Estimates for ideal, clean interfaces

crystal	method	remark	work of separation [J/m²]
I4/mmm TaNi2(001) on Cmcm Pd3S(001)	ML-estimated r²SCAN+rVV10	-	4.09
interface between Ta(110) and Mg-terminated KMgF₃(001) (cubic perovskite structure)	ML-estimated r²SCAN+rVV10	this method failed a lab check: a work of adhesion's change between two substrates	0.61